{"formula": "MgTe0.75Se0.25/Zn0.5625Cd0.1875Mg0.25Se heterojunction, coherently strained to (001)-oriented Cd0.125Mg0.875Te", "xc": "ML-HSE06 + SOC", "remark": "this method failed a lab check", "electron barrier from the first layer into the second [eV]": -1.08}